Estimates from a network trained on simulations for possibly hypothetical materials (not calculations)

Calculations on triclinic RbBa2Al2F11 (space group No. 2) with ML-DFT-HSE06 yield a predicted band-gap energy of 9.57 eV.
Calculations on tetragonal MgBeGe2P4 (space group No. 82) with ML-DD-r2SCANH with spin-orbit coupling yield a predicted band-gap energy of 1.87 eV.
With ML-DFT-HSE06, we obtain for Rb4Sc4Ag4Cl5F15 (space group P21/c) a predicted band-gap energy of 4.60 eV.
With ML-DFT-HSE06, we obtain for monoclinic NpAsTe (space group No. 10) a predicted band-gap energy of 0.00 eV.
With ML-DFT-HSE06, we obtain for Bi3O2S2Cl (space group I4mm) a predicted band-gap energy of 1.42 eV.
Calculations on Y4GaCu3 (space group Pmmm) with ML-DFT-HSE06 yield a predicted band-gap energy of 0.00 eV.
Calculations on hexagonal CaCdLa (space group No. 189) with ML-DFT-HSE06 yield a predicted band-gap energy of 0.00 eV.
With ML-GW (G0W0@HSE06), we obtain for trigonal Mg7O6(OH)F (space group No. 164) a predicted band-gap energy of 8.14 eV.
Calculations on triclinic GdSbO3 (space group No. 2) with an ML model of an optimally tuned hybrid with spin-orbit coupling yield a predicted band-gap energy of 4.15 eV.
With ML-DD-r2SCANH with spin-orbit coupling, we obtain for tetragonal NaZnAsS4 (space group No. 82) a predicted band-gap energy of 3.92 eV.
Calculations on BaCd3S4 (space group P2/c) with ML-G0W0 with spin-orbit coupling yield a predicted band-gap energy of 2.74 eV.
Calculations on Zn(MnO4)(OH) (space group P-1) with ML-DFT-HSE06 yield a predicted band-gap energy of 2.52 eV.
With ML-DFT-HSE06, we obtain for K4Ba4SbAs3O16 (space group I41/a) a predicted band-gap energy of 5.01 eV.
With ML-DFT-HSE06, we obtain for cubic Ca3Y5Bi4Sb4Au3 (space group No. 215) a predicted band-gap energy of 0.46 eV.
Calculations on WPdSb2 (space group P63/mmc) with ML-DFT-HSE06 yield a predicted band-gap energy of 0.00 eV.
Calculations on monoclinic ZrAs2O7 (space group No. 10) with ML-DFT-HSE06 yield a predicted band-gap energy of 5.78 eV.
With ML-GW (G0W0@r2SCAN), we obtain for monoclinic HgPaCl7 (space group No. 11) a predicted band-gap energy of 4.96 eV.
With ML-G0W0 with spin-orbit coupling, we obtain for monoclinic Tl2Sn5F12 (space group No. 9) a predicted band-gap energy of 5.21 eV.
Calculations on La7TeI12 (space group R-3) with ML-DFT-HSE06 yield a predicted band-gap energy of 0.00 eV.
With ML-DFT-HSE06, we obtain for monoclinic C8H22I6N2Pb (space group No. 14) a predicted band-gap energy of 2.79 eV.
With ML-DFT-HSE06, we obtain for trigonal PtCuZn4 (space group No. 156) a predicted band-gap energy of 0.00 eV.
Calculations on tetragonal Na2ZnSnO4 (space group No. 82) with ML-DD-RSH-CAM with spin-orbit coupling yield a predicted band-gap energy of 5.44 eV.
Calculations on Cu2ZnGeO4 (space group I-42m) with ML-DD-RSH-CAM with spin-orbit coupling yield a predicted band-gap energy of 2.11 eV.
Calculations on tetragonal Cs2Y2Bi2Se (space group No. 129) with ML-DFT-HSE06 yield a predicted band-gap energy of 0.28 eV.
With ML-DFT-HSE06, we obtain for monoclinic MgZn5O6 (space group No. 12) a predicted band-gap energy of 3.20 eV.
Calculations on orthorhombic K6Sn3As5 (space group No. 46) with ML-DFT-HSE06 yield a predicted band-gap energy of 1.27 eV.
Calculations on orthorhombic Lu3SbO7 (space group No. 63) with ML-HSE06+D3 yield a predicted band-gap energy of 4.67 eV.
Calculations on Li3Ag3BRh4F21 (space group P-1) with ML-DFT-HSE06 yield a predicted band-gap energy of 2.89 eV.
Calculations on orthorhombic RaAg2SiSe4 (space group No. 23) with ML-DD-RSH-CAM with spin-orbit coupling yield a predicted band-gap energy of 1.75 eV.
With ML-GW (G0W0@r2SCAN), we obtain for YCrTeO6 (space group P-31c) a predicted band-gap energy of 4.42 eV.
With ML-DFT-HSE06, we obtain for cubic Tl2KSbI6 (space group No. 225) a predicted band-gap energy of 2.50 eV.
Calculations on ZnGd2BeO5 (space group Pna21) with ML-DFT-HSE06 yield a predicted band-gap energy of 4.95 eV.